Q: What does ML-r²SCAN+rVV10 give for the orthorhombic Cs2SnSb2S6 (110) surface (space group Immm, #71)?
A: The surface formation energy is 0.23 J m⁻².

Q: What does ML-r²SCAN+rVV10 give for paired Bi-on-Sb and Sb-on-Bi antisites in orthorhombic Ba2SbBi (space group Pnma, #62) (charge: 0)?
A: The total energy change on exchanging the positions of two nearby atoms is 0.27 eV.